formula, symmetry, system, theory, remark, result
junction between AlxGa1−xN (x = 0.375) and InxGa1−xN (x = 0.25) on GaN(10−10), -, -, ML-HSE06 + SOC, this method failed a lab check, barrier height for holes going from Al0.375Ga0.625N to In0.25Ga0.75N -0.5 eV
Zr2Ni2AlBi, I-42d, -, ML-DFT-r2SCAN, -, static k value 27
MgO(100)/ThTe(110), -, -, ML-r2SCAN+rVV10, this method failed a lab check, work of separation 0.9 J/m2
ZrN(100)/ML ZrS3, -, -, ML-r2SCAN+rVV10 with HSE06 band edges, this method failed a lab check, Schottky barrier Φn 0.2 eV
La3Rh7Zn2, R-3m, -, ML-DFT-r2SCAN, -, bulk modulus K 144 GPa
MgAl2O4, P21/m, "Al_Mg + Mg_Al antisite pair, charge: 0", ML-DFT-r2SCAN, -, formation energy of a close antisite pair 2.3 eV
AlB2-type YSi2(10-11)/cubic CuI(110) Schottky contact, -, -, ML-r2SCAN+rVV10 with HSE06 band edges, this method failed a lab check, Schottky barrier Φn 1.7 eV
GdBi31O16Se32, P4mm, -, ML-DFT-r2SCAN, -, electron effective mass m* 0.23 m_0
NaLiYScSe4, P2, -, ML-DFT-r2SCAN, without LO-TO splitting, highest Γ-point phonon frequency 286 1/cm
Ta2Te2O11, P42/mnm, -, ML-r2SCANh, -, static k value 19
Sr2Zr8Cd2Ga2Sn(121) slab, P1, -, ML-DFT-r2SCAN, -, WF 3.4 eV
Ca3MoBi2N, P6/mmm, -, ML-r2SCAN+rVV10, -, Drude plasma frequency 2.9 eV
amorphous Nd0.6Sn0.4O1.24N0.31/ML MoS2 interface, -, -, ML-r2SCAN with hybrid band edges, a learned potential made the glass; this method failed a lab check; 4f levels left out, conduction band offset (Nd0.6Sn0.4O1.24N0.31 relative to MoS2) 1.8 eV
CaWO4, P4/nbm, P replacing O, ML-DFT-HSE06, further charges may be stable, acceptor ionization energy (0/1-) 3.4 eV
"melt-quenched amorphous Ga–Ge–Te (5 at.% Ga, 62 at.% Ge and 33 at.% Te)", -, -, ML-r2SCAN+rVV10, a learned potential made the glass, Young modulus 46 GPa
Mn2Ga5, P4/mbm, "Ga_Mn + Mn_Ga antisite pair, charge: 0", ML-DFT-r2SCAN, -, formation energy of a close antisite pair 1.6 eV
Sc2RhSi2, C2/m, "Rh_Si + Si_Rh antisite pair, charge: 0", ML-DFT-r2SCAN, -, formation energy of a close antisite pair 1.7 eV
"melt-quenched amorphous tantalum barium titanium oxide (Ba/(Ta+Ba+Ti) = 0.11, Ti/(Ta+Ba+Ti) = 0.09)", -, -, ML-r2SCAN+rVV10, a learned potential made the glass, Young modulus 85 GPa
Pd2B–H-terminated diamond(100) interface, -, -, ML-DFT-r2SCAN, -, specific interfacial energy 1.5 J/m2
Hf3Pt on amorphous SiO2, -, -, ML-DFT-r2SCAN, a learned potential made the glass, work of separation with slabs frozen at the interface geometry 3.0 J/m2
La4UN5, I4/m, "neutral N vacancy, N-rich", ML-r2SCAN+rVV10, -, E_f 3.8 eV
LaGeSe3(010) slab, Pmc21, -, ML-DFT-r2SCAN, -, ionization potential (IP) 5.6 eV
C2/c ZrMo2O8(11-1) on P42/nmc ZrO2(100), -, -, ML-r2SCAN+rVV10 with HSE06 band edges, -, barrier height for holes going from ZrMo2O8 to ZrO2 -0.4 eV
Mg3SrAl3Ge2, P3, -, ML-DFT-r2SCAN, -, bulk modulus K 55 GPa
amorphous Sn44In34Au22 oxide, -, -, ML-r2SCAN+rVV10, a learned potential made the glass, Young modulus 105 GPa
Hg2Ga2SeS3, C2, "S on Se's site, in the growth that favours it most", ML-r2SCAN with HSE06 band edges, further charges may be stable, E_form (EF at midgap) -0.1 eV
Ti2LiN, P63/mmc, (11-23) surface, ML-DFT-r2SCAN, -, E_ads(H) from r2SCAN -1.4 eV
KAuF6, R-3m, (01-12) surface, ML-DFT-r2SCAN, -, surface energy γ 0.1 J/m2
Y2In–GaAs(100) interface, -, -, ML-r2SCAN with HSE06 band edges, this method failed a lab check, Schottky barrier Φn 0.2 eV
AgCdCl6, P-1, -, ML-DFT-HSE06, -, predicted band-gap energy 1.3 eV
LiAlSeS, Pmm2, at 300 kelvin, ML-DFT-r2SCAN, -, κL (isotopically pure) 23 W m-1 K-1
La2YTaO7, Cmcm, -, ML-DFT-r2SCAN, -, electron effective mass m* 1.8 m_0